Approximate values: calculated results with some random noise added.

As for Ge on Al's site next to S on N's site in wurtzite AlN (P63mc), the lowest obtained energy ΔE_min at 4.37 Å defect spacing and charge +2, measured from the closest-pair configuration with approximate r²SCAN comes out at -0.20 eV.
Note on the Ge/Si0.25Ge0.75(001) heterojunction with an interfacial Ge or Si atom replaced by Se (1.59×10¹⁴ per cm²) (remark: the alloy is an ordered stand-in): segregation energy relative to bulk germanium with approximate HSE is -0.1 eV.
In the approximate HSE description of the interface of Al0.25Ga0.75As on GaAs(001), the valence band offset ΔEv (positive if lower in GaAs) is about -0.19 eV.
According to approximate HSE06 (VASP, unrelaxed, k points: 2), the electron barrier height shift for Se substituting for Si in atomic plane 4 of the interface between amorphous Ti0.50(Si,Ge)0.50 and Si0.5Ge0.5 (site 2, coordinated by 2 Ge and 2 Si, sample 13) equals -1.09 eV.
Property: conduction band offset ΔEc (positive if lower in Si0.90625Sn0.09375); system: the interface of Si1−xSnx (x = 0.09375) with Si1−xGex (x = 0.59375), pseudomorphic on Si0.5Ge0.5(001); approximate HSE06 + spin-orbit coupling value: about 0.58 eV.
With the approximate r²SCAN functional, the Em (3D) for vacancy-mediated Co diffusion on the Ti sublattice in rock-salt titanium(III) nitride (remark: The lowest form has the vacancy as far from the guest as the definition allows, so they may repel, and be kept together only by the definition) works out to 3.18 eV.
For a nearest-neighbor C_N–Ge_Ga pair in alpha-gallium mononitride, the binding energy Eb (neutral pair from neutral constituents, positive if bound) expected from approximate HSE is 3.3 eV.
Q: What is the approximate HSE binding energy Eb (neutral pair from neutral constituents, positive if bound) for a nearest-neighbor N_O–Cu_i pair in corundum (aluminum(III) oxide)? A: 6.5 eV.
At the approximate r²SCAN level, the average segregation energy per defect for a Σ7(123) molybdenum grain boundary with sulfur replacing the host atom at the small-volume site in a 2-fold cell is about -2.15 eV.
For Br_i diffusion in β-trisilicon tetranitride (singly negative), the approximate HSE ΔEm ([0 0 1] direction) is about 0.29 eV.
With exchange and correlation described by approximate HSE06 + spin-orbit coupling, the conduction band offset ΔEc (positive if lower in Zn0.6875Mg0.3125Se) for the interface of ZnxMg1−xSe (x = 0.6875) with Hg0.5Zn0.5S0.6875Se0.3125, pseudomorphic on GaAs(001) is about -1.3 eV.
Estimated (3-/2-) charge transition level above the VBM for a nearest-neighbor C_O–Ti_Zr pair in monoclinic zirconium(IV) oxide (P21/c, monoclinic) (remark: some electrons of C_O–Ti_Zr(-3) may be the host's own) (approximate HSE): 5.0 eV.
